Th2InSnS4 (I-42m) by ML-r2SCAN => volume-normalised absorption cross-section of a small spherical particle in water over 700–1350 nm 7.58 μm²/μm³
YRhAu intermetallic (Imma, No. 74) by ML-r2SCAN => volume-normalised absorption cross-section of a small spherical particle in water over 700–1350 nm 4.22 μm²/μm³
Ca4Ti6Ga5AuN3 (Amm2, No. 38) by ML-r2SCAN => volume-normalised absorption cross-section of a small spherical particle in water over 700–1350 nm 4.88 μm²/μm³
Ca3Cu2Ge5Au14 (C2/m, No. 12) by ML-r2SCAN => volume-normalised absorption cross-section of a small spherical particle in water over 700–1350 nm 4.33 μm²/μm³
BSb (Cmcm, No. 63) by ML-r²SCAN+rVV10 => volume-normalised absorption cross-section of a small spherical particle in water over 700–1350 nm 3.85 μm²/μm³
ordered Ba0.25Sr0.75InBi4 (P-62m, No. 189) by ML-r²SCAN+rVV10 => volume-normalised absorption cross-section of a small spherical particle in water over 700–1350 nm 3.52 μm²/μm³
MnTiW4 intermetallic (F-43m, No. 216) by ML-r2SCAN => volume-normalised absorption cross-section of a small spherical particle in water over 700–1350 nm 3.60 μm²/μm³
Hf6IrSn2 intermetallic (P-62m, No. 189) by ML-r2SCAN => volume-normalised absorption cross-section of a small spherical particle in water over 700–1350 nm 5.08 μm²/μm³
Sc2PtZn intermetallic (Cmcm, No. 63) by ML-r2SCAN => volume-normalised absorption cross-section of a small spherical particle in water over 700–1350 nm 5.80 μm²/μm³
La2PtAgMg intermetallic (I4/mcm, No. 140) by ML-r2SCAN => volume-normalised absorption cross-section of a small spherical particle in water over 700–1350 nm 5.35 μm²/μm³
Fe4NiIr5 (C2/m) by ML-r2SCAN => volume-normalised absorption cross-section of a small spherical particle in water over 700–1350 nm 2.71 μm²/μm³
HfZrIn5Fe3 intermetallic (Fmm2, No. 42) by ML-r2SCAN => volume-normalised absorption cross-section of a small spherical particle in water over 700–1350 nm 4.53 μm²/μm³